Neither calculated nor measured, every value below is a machine-learned model's estimate of what the named method would find. Some random noise has been added.

Here the binding energy of the complex (positive means attraction) for neutral pair from neutral constituents for a substitutional Mo atom complexed with the vanadium interstitial in diamond-cubic Ge is given by ML-HSE06 as 2.4 eV.
The short answer is that the ML-HSE06 Eb (positive = bound) for neutral defects for the Va_Ti–Zn_i pair in anatase TiO2 (I4_1/amd) is 6.51 eV.
Our ML-r2SCAN estimate of the interface segregation energy (referenced to the dopant inside the semiconductor, negative if the best interface site attracts it) for a single platinum interstitial placed at the TaN (rock salt)-on-Ge(001) interface (remark: an idealized interface) is -3.0 eV.
Within the ML-r2SCAN approximation, the segregation energy (minimum dopant energy over interface sites minus its energy within the semiconductor) for an extra niobium atom between lattice sites located at the SiGe3(001)/amorphous ZrO1.71N0.19 boundary (remark: an idealized interface; a learned potential made the glass) takes the value -3.46 eV.
Density functional theory with ML-HSE06 puts the E_bind for neutral defects (isolated defects minus complex) for the Fe–Ga complex (FeSi–GaSi) in zincblende Si0.5Ge0.5 (F-43m, modeled as an ordered alloy) at 0.4 eV.
With the ML-r2SCAN functional, the relaxed separation work (lower of the values for leaving the impurity on the film or on the substrate) for Pb(111) bonded to B-terminated ZrB2(0001) with 2.6 sulfur atoms per square nanometre in between (remark: not checked against measurements) works out to 1.03 J m⁻².
The predicted bulk-to-interface transfer energy (dopant energy at the best interface site minus that in the semiconductor) for the beryllium-on-Si substitution at an interface site in the Nb3Au2/SiGe(110) stack (remark: an idealized interface), using ML-r2SCAN, is -1.3 eV.
The value we adopt for the ML-r2SCAN interfacial segregation energy of substitutional nitrogen at the junction of Li (bcc) and Ge(001) (remark: an idealized interface) is -4.1 eV.
For reference, the ML-HSE06 pairing energy (isolated neutral defects minus neutral pair, positive if bound) for the first-neighbour pair formed by one arsenic atom in place of a host W atom and a single titanium adatom in 1L-WS2 is 5.76 eV.
For bismuth on the Si sublattice in the interfacial region of Cr3Si/Si(110) (remark: an idealized interface), ML-r2SCAN gives the best-site segregation energy (interface minus semiconductor interior) as -1.20 eV.
Within ML-r2SCAN, the interface segregation energy (referenced to the dopant inside the semiconductor, negative if the best interface site attracts it) for silicon at a site normally held by Ge at an interface site in the amorphous AlLaO3/Ge(001) stack (remark: an idealized interface; a learned potential made the glass) comes to -2.0 eV.
At the ML-r2SCAN level, the dopant segregation energy (best interface site relative to the semiconductor interior, negative if the interface is preferred) for the nickel interstitial located at the SiGe(001)/Y3Si5 (AlB2 type with ordered vacancies) boundary (remark: an idealized interface) is about -1.1 eV.
The ML-r2SCAN result for the interface segregation energy (referenced to the dopant inside the semiconductor, negative if the best interface site attracts it) of tin occupying one Si site at the plane of contact between amorphous In0.8Nb0.2O1.7 and Si(001) (remark: an idealized interface; a learned potential made the glass) is -0.18 eV.
This section concerns Ta$_{Si}$-v$_{C}$ in 3C-SiC, whose binding energy (energy released on pairing) for neutral defects in ML-HSE06 is 1.7 eV.
Going by ML-HSE06, the pair binding energy (positive = bound) for neutral pair from neutral constituents for Fe_i–Mn_i in zinc-blende Si0.5Ge0.5 (ordered alloy structure) should be 1.3 eV.
For a pair made of an interstitial Zr atom and a substitutional Hf impurity at the Ge site in zinc-blende Si0.5Ge0.5 (ordered alloy), the binding energy of the complex (positive means attraction) for neutral pair from neutral constituents at the ML-HSE06 level of theory is 1.5 eV.
With exchange and correlation described by ML-HSE06, the incremental binding energy (separate cluster and interstitial minus the combined complex, all neutral) for the vacancy-centred N2V cluster in diamond cubic elemental silicon with the copper interstitial attached is about 2.4 eV.
The total binding energy obtained with ML-HSE06 for a vacancy whose nearest neighbours include one Mg and three Ge in diamond cubic silicon (remark: all defects neutral) is 4.0 eV.
